The numbers that follow are not calculations or measurements: all are machine-learned estimates of what the specified method would give. Some random noise has been added.

The ML-predicted hybrid DFT (HSE06) functional places the total vacancy-dopant binding energy for the vacancy-centred Ga4V cluster in diamond cubic Si (Fd-3m) (remark: all defects neutral) at about 5.2 eV.
If ML-predicted hybrid DFT (HSE06) is used for the (P_Ge–Cl_Ge) defect complex in diamond-cubic germanium (Fd-3m), the resulting binding energy of the complex for neutral defects (energy released on pairing) is 1.1 eV.
The energy of segregation (dopant at the optimal interface site minus dopant in the semiconductor) for the ZrVSi/SiGe(001) interface with P on a host lattice site (remark: an idealized interface), according to ML-predicted DFT (r2SCAN), is -0.7 eV.
We report the ML-predicted hybrid DFT (HSE06) binding energy Eb (energy cost of separating the pair) for neutral pair from neutral constituents for the Ru_i–Sn_Cd pair in zinc blende CdTe as 1.0 eV.
The value we adopt for the ML-predicted r2SCAN+rVV10 relaxed separation work (lower of the values for leaving the impurity on the film or on the substrate) of Ru(0001) on LaAlO₃(10-10) with S at 0.79 monolayer coverage between them (remark: this method failed a lab check: a work of adhesion's change between two substrates) is about 0.7 J/m2.
The pair binding energy for neutral defects (> 0 is attractive) for Al on La's site next to Te on O's site in hexagonal La2O3 (P-3m1), according to ML-predicted hybrid DFT (HSE06), is 1.6 eV.
